Estimates from a network trained on simulations for materials that may not exist (not simulated directly).

ML-DFT-r2SCAN gives Ca₄Sc₄In₁₂Ga₃Cu₂ (R-3m, No. 166) an imaginary part of the dielectric constant due to interband transitions at 1.25 eV of 36.3.

ML-DFT-r2SCAN predicts that Mg₁₄Ti₃Ga₉Tc₂ (C2/m, No. 12) has an imaginary part of the dielectric constant due to interband transitions at 1.25 eV of 38.2.

ML-DFT-r2SCAN gives La₄Zn₃Sn (Amm2, No. 38) an imaginary part of the dielectric constant due to interband transitions at 1.25 eV of 28.1.

ML-DFT-r2SCAN gives La2Ni3BiSn4 (P-4m2) an imaginary part of the dielectric constant due to interband transitions at 1.25 eV of 26.9.

ML-DFT-r2SCAN gives Sc₂Cr₅B₁₆O (I4mm, No. 107) an imaginary part of the dielectric constant due to interband transitions at 1.25 eV of 28.3.

ML-DFT-r2SCAN gives Zr₃VGaTe₃C₅ (Pm, No. 6) an imaginary part of the dielectric constant due to interband transitions at 1.25 eV of 12.2.

ML-DFT-r2SCAN predicts that In₁₂Cu₂Ni₄Pt₃ (P3, No. 143) has an imaginary part of the dielectric constant due to interband transitions at 1.25 eV of 25.5.

ML-DFT-r2SCAN gives TiNiSb2 (P-3m1) an imaginary part of the dielectric constant due to interband transitions at 1.25 eV of 26.1.

ML-DFT-r2SCAN predicts that Sc₂AlCu (P4/mmm, No. 123) has an imaginary part of the dielectric constant due to interband transitions at 1.25 eV of 21.5.

ML-DFT-r2SCAN gives YPt₂Cu₃ (Cmmm, No. 65) an imaginary part of the dielectric constant due to interband transitions at 1.25 eV of 30.5.

ML-DFT-r2SCAN predicts that Sc₆ZnIn (P4/mmm, No. 123) has an imaginary part of the dielectric constant due to interband transitions at 1.25 eV of 30.7.

ML-r²SCAN+rVV10 gives Y₄InSi₂ (Cmcm, No. 63) an imaginary part of the dielectric constant due to interband transitions at 1.25 eV of 20.1.